# Learned estimates of DFT results for real and hypothetical materials (not first-principles results)

an ML model of a learned potential run on Ge29Sb6Te33S32 glass finished: density = 4.31 g/cm³
an ML model of a learned potential run on 66.7SiO2-21.2Y2O3-12.1MgO glass (mol%) finished: density = 3.45 g/cm³